Machine-learning estimates, not calculations

estimated r²SCAN+rVV10 run on HfN(100) (Fm-3m)/WS2(0001) (P63/mmc) interface (remark: this method failed a lab check: work of separation) finished: work of separation = 1.06 J/m^2
estimated r²SCAN+rVV10 run on TaN(100) (Fm-3m)/AgI(110) (F-43m) interface (remark: this method failed a lab check: work of separation) finished: work of separation = 0.78 J/m^2
estimated r²SCAN+rVV10 run on Pm-3m SrMg(100) on P42/mnm MgTa2O6(100) (remark: this method failed a lab check: work of separation) finished: work of separation = 1.33 J/m^2
estimated r²SCAN+rVV10 run on BaMoO3(100) (Pm-3m)/ErSb(100) (Fm-3m) interface finished: work of separation = 1.44 J/m^2
estimated r²SCAN+rVV10 run on RuAl(111) (Pm-3m)/TaN(100) (Fm-3m) interface finished: work of separation = 4.08 J/m^2
estimated r²SCAN+rVV10 run on TaNi2(001) (I4/mmm)/BaHI(001) (P4/nmm) interface (remark: this method failed a lab check: work of separation) finished: work of separation = 0.65 J/m^2
estimated r²SCAN+rVV10 run on SnO(001) (P4/nmm)/Ba2CaWO6(110) (I4/m) interface finished: work of separation = 0.4 J/m^2
estimated r²SCAN+rVV10 run on SrSn(111) (Cmcm)/Rh(111) (Fm-3m) interface finished: work of separation = 2.63 J/m^2
estimated r²SCAN+rVV10 run on TiTc(100) (Pm-3m)/Ti2O(0001) (P-3m1) interface finished: work of separation = 5.86 J/m^2
estimated r²SCAN+rVV10 run on Y2BiO2(103) (I4/mmm)/Hf2Si(101) (I4/mcm) interface finished: work of separation = 1.97 J/m^2
estimated r²SCAN+rVV10 run on MgPSe3(0001) (R-3)/NaI(100) (Fm-3m) interface finished: work of separation = 0.21 J/m^2
estimated r²SCAN+rVV10 run on BaTe3(100) (P-421m)/BaS3(100) (P-421m) interface finished: work of separation = 0.44 J/m^2
estimated r²SCAN+rVV10 run on interface between TiAl(101) and Co-terminated FeSi-type CoSi(111) (remark: this method has passed no lab check, and failed one on pairs that react) finished: work of separation = 3.53 J/m^2
estimated r²SCAN+rVV10 run on PtSn2(111) (Fm-3m)/GaAs(111)A (F-43m) interface (remark: this method failed a lab check: work of separation) finished: work of separation = 1.25 J/m^2
estimated r²SCAN+rVV10 run on BaSnO3(100) (Pm-3m)/CaS(100) (Fm-3m) interface finished: work of separation = 1.89 J/m^2
estimated r²SCAN+rVV10 run on KMgH3(110) (Pm-3m)/Ca3Ti2O7(100) (Cmc21) interface finished: work of separation = 0.66 J/m^2
estimated r²SCAN+rVV10 run on Cu(100) (Fm-3m)/Na3As(0001) (P63/mmc) interface (remark: this method failed a lab check: work of separation) finished: work of separation = 0.99 J/m^2
estimated r²SCAN+rVV10 run on Nb5N6(10-12) (P63/mcm)/Pd7Se4(010) (P21212) interface finished: work of separation = 2.2 J/m^2
estimated r²SCAN+rVV10 run on ScSe(100) (Fm-3m)/CuSe2(101) (Pnnm) interface finished: work of separation = 1.92 J/m^2
estimated r²SCAN+rVV10 run on I4/mmm Sr2TiO4(001) on P-4m2 Ga2AsP(100) [zincblende (110)] finished: work of separation = 0.92 J/m^2
estimated r²SCAN+rVV10 run on interface between Al3Sc(111) and MnP-type NiGe(011) (remark: this method has passed no lab check, and failed one on pairs that react) finished: work of separation = 2.36 J/m^2
estimated r²SCAN+rVV10 run on Fe2B(101) (I4/mcm)/CsPbBr3(110) (Pm-3m) interface (remark: this method failed a lab check: work of separation) finished: work of separation = 0.65 J/m^2
estimated r²SCAN+rVV10 run on P63/mmc Ti2AlN(0001) on Pm-3n Nb3Pt(111) finished: work of separation = 4.38 J/m^2
estimated r²SCAN+rVV10 run on BaCO3(001) (Pnma)/BaAu2O4(100) (I41/a) interface finished: work of separation = 0.8 J/m^2
estimated r²SCAN+rVV10 run on ThTe(110) (Pm-3m)/LaTe(100) (Fm-3m) interface finished: work of separation = 0.94 J/m^2
estimated r²SCAN+rVV10 run on WP2(111) (Cmc21)/Sm2O2S(0001) (P-3m1) interface (remark: this method failed a lab check: work of separation) finished: work of separation = 1.29 J/m^2
estimated r²SCAN+rVV10 run on Pnnm Zr2Se(010) on P63/mmc PdTe(0001) finished: work of separation = 2.92 J/m^2
estimated r²SCAN+rVV10 run on Ti8C5(0001) (R-3m)/LaGaO3(110) (Pnma) interface (remark: this method failed a lab check: work of separation) finished: work of separation = 3.03 J/m^2
estimated r²SCAN+rVV10 run on VIr3(111) (Pm-3m)/Nb(111) (Im-3m) interface finished: work of separation = 4.64 J/m^2
estimated r²SCAN+rVV10 run on RuO2(110) (P42/mnm)/PdSb2(100) (Pa-3) interface finished: work of separation = 1.59 J/m^2
estimated r²SCAN+rVV10 run on Yb(111) (Fm-3m)/FeRh(110) (Pm-3m) interface finished: work of separation = 2.38 J/m^2
estimated r²SCAN+rVV10 run on V2B3(010) (Cmcm)/BaZrN2(001) (P4/nmm) interface (remark: this method failed a lab check: work of separation) finished: work of separation = 1.9 J/m^2